Surrogate-model predictions

At the estimated HSE06 level, the tin–sodium complex (SnZr–NaZr) in monoclinic ZrO$_{2}$ shows an association energy (neutral pair from neutral constituents, positive = bound) of 0.88 eV. At the ML-HSE06 level, a vanadium interstitial complexed with a substitutional silicon impurity at the oxygen site in rutile TiO$_{2}$ shows an association energy ((Si$_{O}$-vanadium$_{i}$)$^{••}$ from Si$_{O}^{×}$ + vanadium$_{i}^{••}$, positive = bound) of 0.76 eV. At the ML-HSE06 level, the nitrogen–tantalum complex (N$_{i}$–Ta$_{Ga}$) in GaN shows an association energy ((Ta$_{Ga}$-N$_{i}$)$^{•}$ from Ta$_{Ga}^{•}$ + N$_{i}^{×}$, positive = bound) of 2.13 eV. According to estimated HSE06, the hydrogen–arsenic complex (H$_{i}$–As$_{O}$) in θ-Al$_{2}$O$_{3}$ [C2/m] (remark: shallow levels aren't counted) has an ε(2−/0) − E$_{v}$ of 5.37 eV. According to ML-HSE06, Mn on Hf's site next to interstitial F in monoclinic HfO2 [P21/c] has an association energy ((Mn$_{Hf}$-F$_{i}$)′ from Mn$_{Hf}^{×}$ + F$_{i}$′, positive = bound) of 0.46 eV. At the estimated r2SCAN level, the arsenic–vacancy pair moving on the carbon sublattice in 4H-SiC (q = 0) shows a migration barrier of 3.89 eV. At the ML-HSE06 level, Be on In's site next to Cu on In's site in bixbyite In2O3 [Ia-3] (remark: shallow levels aren't counted) shows an ε(0/+) − E$_{v}$ of 0.92 eV. According to ML-HSE06, the copper–hafnium complex (Cu$_{i}$–Hf$_{Be}$) in wurtzite BeO [P6$_{3}$mc] has an association energy ((Hf$_{Be}$-Cu$_{i}$)′ from Hf$_{Be}^{×}$ + Cu$_{i}$′, positive = bound) of 2.26 eV. At the ML-estimated HSE06 level, a vanadium interstitial complexed with a substitutional chlorine impurity at the nitrogen site in AlN shows an association energy ((Cl$_{N}$-vanadium$_{i}$)$^{×}$ from Cl$_{N}^{×}$ + vanadium$_{i}^{×}$, positive = bound) of 1.16 eV. At the ML-predicted HSE06 level, Re on Si's site next to a vacancy of O in α-quartz SiO2 [P3221] shows an association energy (neutral pair from neutral constituents, positive = bound) of 1.27 eV. At the ML-estimated HSE06 level, the sodium–antimony complex (Na$_{i}$–Sb$_{Si}$) in Si (remark: shallow levels aren't counted) shows an ε(0/2+) − E$_{v}$ of 0.98 eV. At the ML-HSE06 level, the zinc–oxygen complex (ZnC–OC) in cubic diamond (C) (remark: shallow levels aren't counted) shows an ε(−/0) − E$_{v}$ of 2.16 eV.